| Compound | Symmetry | Case | Functional | Remark | Result |
|---|---|---|---|---|---|
| La6Y9Co3Ni7Pt4(012) surface | Pmm2 | - | ML-r2SCAN+rVV10 | - | E_surf 1.3 J/m^2 |
| Ti3C2Cl2 contact to 1L-BiOI | - | - | ML-r2SCAN+rVV10 with HSE06 band edges | this method failed a lab check | n-type barrier height -0.1 eV |
| Ba6NiPo2(331) surface | Fm-3m | - | ML-r2SCAN+rVV10 | - | work function Φ 2.3 eV |
| BaTaNbO6 | P-1 | at 300 K | ML-r2SCAN+U | - | κ_lat without phonon-isotope scattering 2.4 W/mK |
| Li2MoS2(P2S7) | C2/c | - | ML-HSE06 | - | predicted band gap 2.3 eV |
| germanium-arsenic-sulfur glass (5 at.% Ge, 56 at.% As and 39 at.% S) | - | - | ML-r2SCAN+rVV10 | a learned potential made the glass | mass density 3.7 g/cm³ |
| MoCrB3 | Cmcm | - | ML-r2SCAN | - | G 209 GPa |
| CoBi3PtRh | P-3m1 | - | ML-r2SCAN, from the Fermi surface | - | mean plasma frequency 4.4 eV |
| Rh24PB23 | P-3m1 | - | ML-r2SCAN | - | G 97 GPa |
| O8Mg | R-3 | (10-11) surface | ML-r2SCAN | - | work function Φ 5.4 eV |
| FeCo2Ir2 | I4/mmm | (101) surface | ML-r2SCAN | - | work function Φ 4.5 eV |
| AgLaTe2 | I-42d | - | ML-HSE06+D3 | - | ΔE_f -1.1 eV atom⁻¹ |